Q: What does ML-RPBE give for a (100)-oriented surface of LiPuCu2As2 (space group Fmm2, #42)?
A: The adsorption energy of H by RPBE is -0.2 eV.